| compound | functional | remark | work of separation W_sep [J/m²] |
|---|---|---|---|
| Mo(110) on LiGaO2(010) (β-NaFeO2 structure) | ML-r²SCAN+rVV10 | this method failed a lab check | 2.1 |